| compound | functional | remark | work of separation (WoS) [J m-2] |
|---|---|---|---|
| cubic SrZrO3(110)/monoclinic ZrS3(001) stack | ML-r²SCAN+rVV10 | this method failed a lab check | 0.37 |
| rhombohedral RbSmSe2(10-14)/tetragonal WO3(001) stack | ML-r²SCAN+rVV10 | this method failed a lab check | 0.52 |
| monoclinic PbTi3O7(001)/rhombohedral NiCl2(0001) stack | ML-r²SCAN+rVV10 | this method failed a lab check | 0.28 |
| Fd-3m La2Zr2O7(110) on Pnma YF3(101) | ML-r²SCAN+rVV10 | this method failed a lab check | 0.95 |
| δ-Ni2Si(100)/monoclinic BaTi2O5(10-1) stack | ML-r²SCAN+rVV10 | this method failed a lab check | 1.63 |
| cubic K2Pt(110)/enargite-type Cu3PSe4(010) stack | ML-r²SCAN+rVV10 | this method failed a lab check | 1.00 |
| cubic LaSb(100)/tetragonal CuBSe2(101) stack | ML-r²SCAN+rVV10 | this method failed a lab check | 0.92 |
| orthorhombic RuB2(110)/tetragonal Ba2HfS4(001) stack | ML-r²SCAN+rVV10 | this method failed a lab check | 1.07 |